Correction: the ML-estimated θ_D of InPRu is 305 kelvin.
Correction: the ML-estimated bandgap of LiNb3Sb4O12 is 2.73 eV.
Correction: the ML-estimated bulk modulus of Cs2EuZn4Ni4As7 is 32.5 GPa.
Correction: the ML-estimated bandgap of KI3 is 2.26 eV.
Correction: the ML-estimated bandgap of MnTiTe2O8 is 2.75 eV.
Correction: the ML-estimated θ_D of cubic Fe0.78Mn0.22 (Fm-3m) is 445 kelvin.
Correction: the ML-estimated bandgap of WSe1.89S0.11 is 1.57 eV.
Correction: the ML-estimated average volume per atom of Cu4Ge4Pb4N4ClO28 is 14.88 Å³ per atom.
Correction: the ML-estimated bandgap of AlTlS2 is 2.72 eV.
Correction: the ML-estimated static dielectric constant of FeAlB2O6 is 8.6.
Correction: the ML-estimated bandgap of MoSr2O5 is 4.07 eV.
Correction: the ML-estimated bandgap of monoclinic IOSc (P21/c) is 3.52 eV.